Estimates from a network trained on simulations:

Calculations on the CeO8Ti3 (102) surface [P-1] (from the bulk band edges) with ML-hybrid DFT (HSE06) yield an ionization potential (IP) of 8.16 eV.
With ML-r²SCAN+rVV10, we obtain for the Y–Te antisite pair in yttrium tritelluride [Cmcm] (charge: 0) a formation energy of a close antisite pair of 2.14 eV.
Calculations on the Cr–Pd antisite pair in Cr4NiPd3 [Cmcm] (charge: 0) with ML-DFT (r2SCAN) yield a formation energy of a close antisite pair of 0.44 eV.
With ML-r²SCAN+rVV10, we obtain for Y(0001) on Ti-ended Ti3SiC2(0001) (312 MAX structure) (remark: this method failed a lab check) an interface separation energy of 3.15 J/m².
Calculations on F3Nb2O3 [Pmmm] with ML-hybrid DFT (HSE06) yield an estimated band gap Eg of 0.00 eV.
Calculations on NH4Nb3S6·NH3 [P-1] with ML-r²SCAN+rVV10 yield a modulus of rigidity (G) of 13.6 GPa.
Calculations on AgSe2Y [P2_12_12_1] with ML-r²SCAN+rVV10 yield a κL (avg., isotopically pure, 300 K, r2SCAN-BTE) of 0.89 W m⁻¹ K⁻¹.
Calculations on RuB2 on 6H-SiC(000-1) with ML-DFT (r2SCAN) yield an energy per unit interface area of 1.84 J/m².
With ML-DFT (r2SCAN), we obtain for calcium magnesium silicide [Pnma] (at 300 K) a lattice contribution to thermal conductivity in the isotopically pure limit of 5.6 W m⁻¹ K⁻¹.
With ML-DFT (r2SCAN), we obtain for O6PoTi2 [P-1] an ε∞ (r2SCAN) of 6.19.
Calculations on Li8LaMg48Ga7O64 [I4/mmm] with ML-DFT (r2SCAN) yield a formation enthalpy of -2.79 eV per atom.
Calculations on Cd(0001) on YAlO3(010) (orthorhombic perovskite structure) with ML-r²SCAN+rVV10 with HSE06 band edges yield an n-type Schottky barrier height of 3.53 eV.
Calculations on Fm-3m SrO(100)/Pnma Ca3AsN(110) with ML-r²SCAN+rVV10 with HSE06 band edges yield a ΔEv (SrO relative to Ca3AsN) of -3.11 eV.
With ML-DFT (r2SCAN), we obtain for Ti-doped Ni at 600 K a grain boundary segregation free energy of -0.40 eV.
Calculations on C_i in GaLiO8W2 [P2/c] (in the growth that favours it most) with ML-r²SCAN with HSE06 band edges (remark: further charges may be stable) yield a defect formation energy E^f for a mid-gap Fermi level of 1.03 eV.
Calculations on Cu4In4Zr3 [Immm] with ML-DFT-PBEsol yield an estimated band gap Eg of 0.00 eV.